Estimated by a model fitted to DFT

Formula, Functional, Remark, Work of separation [J/m²]
I4/mcm W2B(101) on Fm-3m Al(100), surrogate r2SCAN+rVV10, -, 4.3
hexagonal Hf3Al3C5(0001) grown on fcc Al(100), surrogate r2SCAN+rVV10, -, 2.3
Ag(001) on a Ga-terminated Ti2GaC(0001) substrate, surrogate r2SCAN+rVV10, "this method has passed no lab check, and failed one on pairs that react", 2.1
L12 VIr3(100) grown on hexagonal CrSb(10-10), surrogate r2SCAN+rVV10, -, 3.8
TaN(10-11) (P-6m2) grown on cubic TiC(100), surrogate r2SCAN+rVV10, -, 3.6
trigonal ZrS2(0001) grown on orthorhombic BaBr2(001), surrogate r2SCAN+rVV10, -, 0.3
Cmcm LaRh(111) on Fm-3m Co2MnSi(110), surrogate r2SCAN+rVV10, -, 2.7
cubic TmAu(111) grown on hexagonal MoC(11-20), surrogate r2SCAN+rVV10, -, 3.2
cubic VN(100) grown on 413 MAX phase AlTi4N3(0001), surrogate r2SCAN+rVV10, -, 4.2
MoSi2-type TaNi2(112) grown on orthorhombic Cd2GeAs4(001), surrogate r2SCAN+rVV10, this method failed a lab check: work of separation, 2.5
cubic SrHg(111) grown on tetragonal CuAl2(211), surrogate r2SCAN+rVV10, -, 1.7
cubic SrPd2(111) grown on L12 HfIr3(100), surrogate r2SCAN+rVV10, -, 3
rhombohedral Bi(01-12) grown on tetragonal GeO2(100), surrogate r2SCAN+rVV10, this method failed a lab check: work of separation, 0.3
cubic DyH2(110) grown on α-V2C(110), surrogate r2SCAN+rVV10, -, 3
CsCl-type TbZn(110) grown on fcc Au(110), surrogate r2SCAN+rVV10, -, 3.1
rhombohedral LiPb(11-20) grown on bcc K(110), surrogate r2SCAN+rVV10, -, 0.6